compound & space group & method & K$_0$ [GPa] \\
\hline
CaAgPb & P$\bar{6}$m2, #187 & ML-r²SCAN & 46.8 \\
Pr$_3$Mg$_3$Cu$_6$Sn$_5$Au$_3$ & Pca2$_1$, #29 & ML-r²SCAN & 87 \\
BaNi$_2$P$_8$ & I$\bar{4}$m2, #119 & ML-GGA-PBEsol & 87 \\
La$_3$Ag$_3$Al$_2$ & P2$_1$/m, #11 & ML-r²SCAN & 58 \\
BaIn9Ti4 & I4/mcm & ML-r²SCAN & 67 \\
Ba$_2$RuAuN & R$\bar{3}$m, #166 & ML-r2SCAN+rVV10 & 66 \\
SiW$_2$B$_6$ & P6/mmm, #191 & ML-r²SCAN & 283 \\
Ba$_2$SrBiN & P4/mmm, #123 & ML-r²SCAN & 42.4 \\
Sr2MgGeTe4 & P2/m & ML-r2SCAN+rVV10 & 42.8 \\
NaCr$_5$Se$_8$ & C2/m, #12 & ML-r2SCAN+rVV10 & 54 \\
MnInAl$_2$ & P4$_2$/mnm, #136 & ML-r²SCAN & 74 \\
C$_{16}$H$_{32}$In$_2$N$_4$ & P$\bar{1}$, #2 & ML-r2SCAN+rVV10 & 10.8 \\